NdGaSi2O7 (P2_1/c, No. 14) / ML-DFT (r2SCAN) (remark: 4f levels left out) / estimated least direct gap slope with log volume: -6.90 eV
Na2BiF5 (P2_12_12_1, No. 19) / ML-DFT (r2SCAN) / estimated least direct gap slope with log volume: 0.26 eV
ZnAl2SiO6 (C2/c) / ML-DFT (r2SCAN) / estimated least direct gap slope with log volume: -0.38 eV
Ba4Se3F2 (C2/m) / ML-r2SCAN+rVV10 / estimated least direct gap slope with log volume: 1.24 eV
CoSeF3 (P4_1, No. 76) / ML-r2SCAN+U / estimated least direct gap slope with log volume: 0.67 eV
KPrGeTe4 (P2_1, No. 4) / ML-r2SCAN+rVV10 (remark: 4f levels left out) / estimated least direct gap slope with log volume: 1.86 eV
CsTbSiSe4 (P2_12_12_1, No. 19) / ML-r2SCAN+rVV10 (remark: 4f levels left out) / estimated least direct gap slope with log volume: 0.95 eV
K6YCo4AgSe9S2 (P2_12_12_1, No. 19) / ML-DFT (r2SCAN) / estimated least direct gap slope with log volume: 0.95 eV
Ba4Nb2O9 (Pnnm, No. 58) / ML-DFT (r2SCAN) / estimated least direct gap slope with log volume: -0.92 eV
Rb(OH3)(OH2)F2 (P2_1/c, No. 14) / ML-r2SCAN+rVV10 / estimated least direct gap slope with log volume: -3.19 eV
Cs3CdF5 (I4/mcm) / ML-DFT (r2SCAN) / estimated least direct gap slope with log volume: -0.80 eV
V2CrO8 (Cmm2) / ML-r2SCAN+rVV10 / estimated least direct gap slope with log volume: 1.69 eV
Ag2B2Se3S (C2) / ML-DFT (r2SCAN) / estimated least direct gap slope with log volume: -0.42 eV
La2YTi3Cr3O15 (P3m1, No. 156) / ML-r2SCAN+U / estimated least direct gap slope with log volume: 1.45 eV
HgCaO2 (R-3m, No. 166) / ML-DFT (r2SCAN) / estimated least direct gap slope with log volume: -0.74 eV
Ba2GeBN3 (Ibam, No. 72) / ML-DFT (r2SCAN) / estimated least direct gap slope with log volume: 1.20 eV